ML-r2SCAN gives the (10-12) face of YTiSi4 in P6/mmm, hexagonal an adsorption energy of H by r2SCAN of -0.43 eV.

ML-r2SCAN+rVV10 with HSE06 band edges predicts that LaGaO3(120) covered by Ni(111) has an electron barrier of 2.49 eV.

ML-r2SCAN predicts that the (010) face of Cu2SiTe3 in Imm2, orthorhombic has a work function of 4.47 eV.

ML-r2SCAN+rVV10 with HSE06 band edges gives AgMg(110) on Mg-ended KMgF3(001) (cubic perovskite structure) an electron barrier of 3.17 eV.

ML-DD-RSH-CAM gives a Mo substitutional on Nb in ordered Cu3Ta0.5Nb0.5Se4 in F-43m, cubic (remark: further charges may be stable) a transition level above valence band (0/-1) of 2.18 eV.

ML-r2SCAN gives Y14TaMn7Cr21W3 in P3m1, trigonal a formation energy of 0.12 eV/atom.

ML-r2SCAN+rVV10 predicts that the (401) surface of PtHf2S5 in C2/m has a surface energy of 0.43 J/m2.

ML-r2SCAN gives Ba2Ac2MnSnS8 in C2 a bulk modulus of 47.9 GPa.